{"formula": "melt-quenched amorphous SiYAlOx (Si:Y:Al = 66:22:12)", "xc": "ML-DFT (r2SCAN)", "remark": "a learned potential made the glass", "static dielectric constant ε_0": 6.89}